This document contains no calculations or measurements, only machine-learned estimates of what each named method would give. Some random noise has been added.

The predicted work of separation (relaxed, with the impurity staying on whichever surface gives the lower energy) for the Pd(001)-on-C-ended WC(0001) (tungsten carbide structure) interface carrying O at a coverage of 1 ML (remark: not checked against measurements), using ML-predicted r2SCAN, is 0.81 J/m2.
Estimated interface segregation energy (lowest-energy interface site minus semiconductor bulk site) for ScPt3 on Si(001) with the Nb interstitial at the interface (remark: an idealized interface) (ML-predicted r2SCAN): -2.52 eV.
For reference, the ML-predicted r2SCAN relaxed work of separation (cost per unit area of detaching the film, with the impurity on the more favourable face) for the La(111)/PdSi(011) (MnP structure) stack with 1.30 ML of O between the layers (remark: not checked against measurements) is 1.7 J/m².
Going by ML-predicted HSE06, the pairing energy (isolated neutral defects minus neutral pair, positive if bound) for germanium with one Ta atom in an interstitial position sitting right next to Cr at an interstitial site should be 1.8 eV.
The ML-predicted HSE06 binding energy for one Ru atom in place of a host Ga atom and Pd substituting for Ga on neighbouring sites in GaN (remark: all defects neutral) is 1.52 eV.
ML-predicted r2SCAN predicts the interfacial work of separation (both surfaces relaxed, impurity retained by the one that binds it more strongly) for W(110) in contact with quartz-type SiO2(0001) across an interface containing Si impurities at 2.4e14 cm⁻² (remark: not checked against measurements) to be 0.2 J/m2.
If ML-predicted HSE06 is used for C at a site normally held by Se in the first coordination shell of the Ag_Mo substitutional defect in monolayer MoSe2, the resulting defect-pair binding energy (all species neutral, positive for attraction) is 1.2 eV.
Based on ML-predicted r2SCAN, the bulk-to-interface segregation energy for the Cl_i defect at the buried interface of LaZn5 (relaxed from COD 2233312)-covered Ge(001) (remark: an idealized interface) is estimated at -2.93 eV.
